Compound, Symmetry, Theory, Result
Sn₄Au₃MgY₂, P-4m2, ML-r²SCAN, interband ε_2 averaged over 800–2500 nm 29.5
Li₃Au, I4/mmm, ML-r²SCAN, lowest plasmon energy 4.1 eV
Y6Sb5S, C2/m, ML-r²SCAN+rVV10, lowest Drude plasma frequency 2.90 eV
ZnSnHf2O7, P-1, ML-r²SCAN, F_vib(1000 K) -225 meV per atom